Compound, Space group, Method, Interband part of Im ε(ω) at a photon energy of 3 eV
monoclinic NiZnAs₄, "P2₁/c, #14", ML-r²SCAN, 21.8
tetragonal Ti₃Mn₂Pt, "P4/mmm, #123", ML-r²SCAN, 25.2